Surrogate-model predictions

When a NdCd (100) (Pm-3m)/HfH2 (112) (I4/mmm) junction is calculated with ML-r²SCAN+rVV10, the work of separation is 2.18 J m⁻².
We ran ML-r²SCAN+rVV10 on an YbIn (110) (Pm-3m)/ZrO2 (110) (Pca21) junction (remark: this method failed a lab check: work of separation) and found that its work of separation is 2.48 J m⁻².
When Pbcn V2C(111) on P4/mcc NbTe4(100) is calculated with ML-r²SCAN+rVV10, the work of separation is 2.34 J m⁻².
When a VN (100) (Fm-3m)/Co2AlSi2 (01-11) (P-3m1) junction is calculated with ML-r²SCAN+rVV10, the work of separation is 1.67 J m⁻².
We ran ML-r²SCAN+rVV10 on Im-3m Fe(111) on Fm-3m NdSe(100) and found that its work of separation is 2.17 J m⁻².
We ran ML-r²SCAN+rVV10 on a ThSe (100) (Fm-3m)/PdP2O6 (010) (Pmna) junction (remark: this method failed a lab check: work of separation) and found that its work of separation is 1.56 J m⁻².
When Pm-3m KMgH3(100) on P63mc KSnAs(10-10) is calculated with ML-r²SCAN+rVV10, the work of separation is 0.44 J m⁻².
We ran ML-r²SCAN+rVV10 on a SmRh (110) (Pm-3m)/Ca3SiO (001) (Pnma) junction (remark: this method failed a lab check: work of separation) and found that its work of separation is 1.33 J m⁻².